crystal & theory & remark & electron barrier [eV] \\
\hline
Fd-3m SrPd2(111) on P63/mmc InSe(0001) & ML-r2SCAN+rVV10 with HSE06 band edges & this method failed a lab check & 0.15 \\